Machine-learning estimates, not calculations

crystal	space group	system	functional	remark	result
zinc-blende InP	-	Be substituting for In next to interstitial Li	ML-HSE06	-	binding energy when E_F lies at mid-gap 0.41 eV
germanium	-	substitutional Fe on the Ge sublattice diffusing with a Ge vacancy, q = +1	estimated r2SCAN	-	hopping barrier for long-range diffusion 0.98 eV
α-quartz SiO2	P3221	F interstitial immediately neighbouring Nb at a site normally held by Si	estimated HSE06	shallow levels aren't counted	transition level above valence band (+1/0) 0.6 eV
h-BN	P63/mmc	one B atom in place of a host N atom and Ti at a site normally held by B side by side	ML-estimated HSE06	-	association energy for B_N(0) + Ti_B(+1) → B_N–Ti_B(+1) 0.79 eV
La2O3	-	Br_int in the +1 charge state, hexagonal	ML-predicted r2SCAN	-	kinetic barrier to long-range diffusion 1.07 eV
wurtzite ZnO	-	Al on Zn's site next to Ba on Zn's site	surrogate HSE06	-	binding energy (positive if they attract) (Al_Zn(+1) + Ba_Zn(0) → Al_Zn–Ba_Zn(+1)) 0.14 eV
tetragonal SrTiO3	-	interstitial Ti atom adjacent to Ba at a site normally held by Ti	estimated HSE06	shallow levels aren't counted	transition level below conduction band (+2/+1) 0.35 eV
4H-SiC	-	As atom occupying a Si site next to substitutional Sn on the C sublattice	estimated HSE06	-	energy lowering upon pairing, As_Si(+1) + Sn_C(0) → As_Si–Sn_C(+1) 0.19 eV